AlAs(001)–LaC2 interface
functional: ML-r2SCAN
interface energy: -0.20 J/m²

tetragonal Na4IrO4 (#87)
functional: ML-r2SCAN
shear modulus: 27.6 GPa

Ba2NF(01-12)/SnSe(010) [Cmcm] interface
functional: ML-r2SCAN+rVV10
remark: this method failed a lab check
work of separation: 0.63 J/m²

triclinic Ag4P3Se4 (#2), (011)-oriented surface, from the bulk band edges
functional: ML-HSE06
ionization energy: 5.65 eV

monoclinic Rb3HgBi (#11), (20-1)-oriented surface
functional: ML-r2SCAN+rVV10
surface energy: 0.25 J/m2

triclinic C4H6Br4Si2Te (#2)
functional: ML-r2SCAN+rVV10
hole mass: 2.93 m_e

CoAl(110) in contact with lithium niobate-type LiTaO3(11−20)
functional: ML-r2SCAN+rVV10 with HSE06 band edges
electron barrier: 1.31 eV

La3Pt on amorphous HfO2 with 7 O/nm² between them
functional: ML-r2SCAN
remark: a learned potential made the glass; this method failed a lab check
effective work function: 3.36 eV

monoclinic ordered GeTe0.5Se0.5 (#6), Te antisite on the Ge site, growth conditions most conducive to defect formation
functional: ML-r2SCAN+rVV10 with HSE06 band edges
remark: further charges may be stable
formation energy with Fermi level in mid gap: 0.79 eV

amorphous GeSiTeSe (atomic ratio Ge:Si:Te:Se = 6:6:23:65)
functional: ML-r2SCAN+rVV10
remark: a learned potential made the glass
density: 4.49 g/cm³

LaCu2 on AlGaAs2(001)
functional: ML-r2SCAN with HSE06 band edges
remark: this method failed a lab check
electron barrier: 0.54 eV

TiAl(101) in contact with rock salt-type NbN(001)
functional: ML-r2SCAN+rVV10
remark: this method failed a lab check
work of separation: 2.59 J/m²